Properties predicted by machine learning (not simulated directly):

We ran an ML model of a learned potential on Ge27Si15Te27Se31 glass (at.%) and found that its density is 4.4 g/cm³. We ran an ML model of a learned potential on amorphous Sb36Si15Se49 and found that its density is 4.5 g/cm³. When amorphous Sc43Se27Al24Ti6 oxide is calculated with an ML model of a learned potential, the density is 3.7 g/cm³. When Si0.82La0.18O1.59N0.22 glass is calculated with an ML model of a learned potential, the density is 3.1 g/cm³. When Al2O3–SiO2–Y2O3–Ta2O5 glass (39.3 mol% Al2O3, 51.9 mol% SiO2, 4.4 mol% Y2O3, 4.4 mol% Ta2O5) is calculated with an ML model of a learned potential, the density is 3.1 g/cm³. When amorphous Si37Y32Al31 oxide is calculated with an ML model of a learned potential, the density is 3.5 g/cm³. We ran an ML model of a learned potential on Sc2O3–SiO2–Y2O3–TiO2 glass (25 mol% Sc2O3, 47.1 mol% SiO2, 17.9 mol% Y2O3, 10 mol% TiO2) and found that its density is 3.7 g/cm³. We ran an ML model of a learned potential on Ge7As10S83 glass (at.%) and found that its density is 2.3 g/cm³. We ran an ML model of a learned potential on amorphous As68Ta32 oxynitride with 28% N and found that its density is 5.3 g/cm³. When amorphous Al48Sc19Sr20Sb13 oxide is calculated with an ML model of a learned potential, the density is 3.7 g/cm³. We ran an ML model of a learned potential on Si0.53Al0.31Y0.16O1.28N0.32 glass and found that its density is 3.1 g/cm³. We ran an ML model of a learned potential on La0.37Si0.33Y0.2Ti0.1O1.02N0.46 glass and found that its density is 4.9 g/cm³. When amorphous As29Ge16Si19Se36 is calculated with an ML model of a learned potential, the density is 4.0 g/cm³. We ran an ML model of a learned potential on amorphous Fe70Al30 oxide and found that its density is 3.9 g/cm³. We ran an ML model of a learned potential on amorphous Si56Al33N11 oxide and found that its density is 2.5 g/cm³. When Ge31Si6Sb10Te11Se42 glass (at.%) is calculated with an ML model of a learned potential, the density is 4.7 g/cm³.